Formula  Symmetry  System  Method  Remark  Result
W$_{2}$B on a F-terminated diamond(100) substrate  -  -  ML-r²SCAN  -  γ$_{int}$ -0.86 J m-2
Ga3O3(PO4)  R3m  Si on Ga's site  ML-HSE06  further charges may be stable  transition level ε(+/0) measured from the VBM 5.51 eV
Nb$_{0.67}$Zr$_{0.2}$Ta$_{0.13}$O$_{2.4}$ glass  -  -  ML-r²SCAN  a learned potential made the glass  static k value 22.5
silicon calcium boron oxynitride glass (Si$_{0.6}$Ca$_{0.29}$B$_{0.11}$O$_{1.084}$N$_{0.381}$)  -  -  ML-r2SCAN+rVV10  a learned potential made the glass  elastic modulus 87 GPa
monoclinic WNb$_{2}$C(101) surface  C2/m, monoclinic  -  ML-r²SCAN  -  workfunction 4.22 eV
tetragonal Al$_{2}$ZnGeN$_{4}$  I-42m, tetragonal  N on the Al site  ML-r2SCAN with HSE06 band edges  further charges may be stable  transition level ε(0/−) measured from the VBM 2.65 eV
AgMg(110) on BeAl2O4(100) (olivine structure)  -  -  ML-r2SCAN+rVV10  this method failed a lab check  ideal work of separation (W$_{sep}$) 1.68 J m-2
CuZn(110) deposited on SiC(11−20) (4H type)  -  -  ML-r2SCAN+rVV10  this method failed a lab check  ideal work of separation (W$_{sep}$) 2.30 J m-2
GaP$_{0.3125}$As$_{0.6875}$/GaSb$_{0.1875}$As$_{0.8125}$ heterojunction on AlAs$_{0.375}$P$_{0.625}$(001)  -  -  ML-HSE06 with spin–orbit coupling  this method failed a lab check  conduction band discontinuity ΔE$_{c}$ (positive if higher in the second layer) -0.18 eV
trigonal PdNaKF$_{6}$  P312, trigonal  -  ML-r²SCAN  -  effective mass of electrons 18.5 m_e
1L-α-In$_{2}$Se$_{3}$ (tetrahedral In down) on a MoSi$_{2}$(110) electrode  -  -  ML-r2SCAN+rVV10 with HSE06 band edges  this method failed a lab check  Schottky barrier height for electrons 0.15 eV
BaLa2CoO6  P212121  -  ML-HSE06, on the structure from r2SCAN+U  -  ion-clamped dielectric constant from the HSE06 hybrid functional 4.87